Approximate values from a learned model for possibly hypothetical materials:

According to ML-optB86b-vdW, BaZnAs2O5 (space group C2/c) has a predicted energy band gap of 3.31 eV. At the ML-DFT (r2SCAN) level, TlIn₇Ga₈Te₂₄ (space group P2₁) shows a predicted energy band gap of 0.87 eV.